# Predictions of a model fitted to DFT (not calculations)

With ML-r²SCAN, we obtain for amorphous SiO2/HfO2 with an oxide layer of 75% Gd and 25% Mg (remark: a learned potential made the glass; this method failed a lab check; the HfO2 is largely crystalline) a shift in threshold voltage of -0.44 V.
With ML-r²SCAN, we obtain for an amorphous SiO2–HfO2 dielectric stack incorporating a layer of Ho–Te–O with cation fractions of 75% Ho and 25% Te (remark: a learned potential made the glass; this method failed a lab check; the HfO2 is largely crystalline) a shift in threshold voltage of -0.39 V.
With ML-r²SCAN, we obtain for an amorphous SiO2–HfO2 dielectric stack incorporating a layer of Ca–V–O with cation fractions of 50% Ca and 50% V (remark: a learned potential made the glass; this method failed a lab check; the HfO2 is largely crystalline) a shift in threshold voltage of -0.46 V.
Calculations on amorphous SiO2/HfO2 with an oxide layer of Ra, at 10.9×10¹⁴ cations/cm² with ML-r²SCAN (remark: a learned potential made the glass; this method failed a lab check; the HfO2 is largely crystalline) yield a shift in threshold voltage of -1.12 V.
With ML-r²SCAN, we obtain for an amorphous SiO2–HfO2 dielectric stack incorporating a layer of Ho–W–O with cation fractions of 50% Ho and 50% W (remark: a learned potential made the glass; this method failed a lab check; the HfO2 is largely crystalline) a shift in threshold voltage of -0.19 V.
Calculations on amorphous SiO2/HfO2 with an oxide layer of 50% In and 50% Nb, at 3.6×10¹⁴ cations/cm² with ML-r²SCAN (remark: a learned potential made the glass; this method failed a lab check; the HfO2 is largely crystalline) yield a shift in threshold voltage of -0.14 V.
Calculations on amorphous SiO2/HfO2 with an oxide layer of 75% Tb and 25% Pr with ML-r²SCAN (remark: a learned potential made the glass; this method failed a lab check; the HfO2 is largely crystalline) yield a shift in threshold voltage of -0.47 V.
With ML-r²SCAN, we obtain for amorphous SiO2/HfO2 with a mixed-oxide dipole layer (50% Ga, 50% Ca, 10.9×10¹⁴ cations/cm²) (remark: a learned potential made the glass; this method failed a lab check; the HfO2 is largely crystalline) a shift in threshold voltage of -0.45 V.